Output of a DFT surrogate for known or invented materials (not first-principles results)

When a rock-salt LiI(100)/orthorhombic PbZrO₃(011) junction is calculated with ML-r²SCAN+rVV10 (remark: this method failed a lab check), the separation work is 0.68 J/m².
When monolayer Sb2Te3 on Ca2N is calculated with ML-r²SCAN+rVV10 with HSE06 band edges (remark: this method failed a lab check), the n-type SBH is -0.28 eV.
We ran ML-r²SCAN+rVV10 with HSE06 band edges on the tetragonal Fe₂B(101)/cubic ScF₃(110) interface (remark: this method failed a lab check) and found that its n-type SBH is 2.31 eV.
When the (110) surface of Mg2ZnS3 (space group Cmc21) is calculated with ML-r²SCAN+rVV10, the IP is 6.78 eV.
When B_{Sn} in tetragonal barium orthostannate (space group I4/mmm) is calculated with ML-HSE (remark: further charges may be stable), the charge-state transition level (-/0) referenced to the VBM is 1.29 eV.
We ran ML-r²SCAN on monoclinic PtPd₈Nb₂ (space group C2/m) and found that its plasma energy ħω_p is 2.93 eV.
We ran ML-r²SCAN+rVV10 on monolayer BiOI on Ag(100) and found that its work of adhesion W_adh for rigid separation is 0.50 J/m².
We ran ML-r²SCAN on tetragonal NiLaAsO (space group P4/nmm) and found that its enthalpy of formation is -2.04 eV atom⁻¹.
When a tetragonal InKTe₂(110) slab (space group I4̄2d) is calculated with ML-r²SCAN+rVV10, the surface energy γ is 0.32 J/m².
We ran ML-r²SCAN on orthorhombic MoScY₃PN₆ (space group Cmc2₁) and found that its average linear thermal expansivity at room temperature is 7.0 ×10⁻⁶ K⁻¹.
We ran ML-r²SCAN with hybrid band edges on a-Ge₀.₆Zr₀.₄O₂ on a Ge substrate (remark: a learned potential made the glass; this method failed a lab check) and found that its electron injection barrier is 1.97 eV.
We ran ML-HSE06 + SOC on the interface of InAs₀.₆₈₇₅P₀.₂₅Sb₀.₀₆₂₅ with In₀.₁₈₇₅Al₀.₄₃₇₅Ga₀.₃₇₅Sb grown on GaSb(001) (remark: this method failed a lab check) and found that its ΔEc (In₀.₁₈₇₅Al₀.₄₃₇₅Ga₀.₃₇₅Sb relative to InAs₀.₆₈₇₅P₀.₂₅Sb₀.₀₆₂₅) is 1.18 eV.
When an orthorhombic CuNi₂Ti(101) slab (space group Pmmn) is calculated with ML-r²SCAN+rVV10, the surface energy γ is 2.68 J/m².
We ran ML-r²SCAN on orthorhombic Cu₃Cr₂AlF₁₅ (space group Cmcm) and found that its hole effective mass mp* is 13.4 m_e.
When the Os(0001)/lithium niobate-structured LiTaO₃(112̄0) interface is calculated with ML-r²SCAN+rVV10 with HSE06 band edges, the n-type SBH is 1.81 eV.
We ran ML-DD-RSH-CAM on Te on Ca's site in Ca2TeS (space group R3m) (remark: further charges may be stable) and found that its charge-state transition level (-/0) referenced to the VBM is 2.25 eV.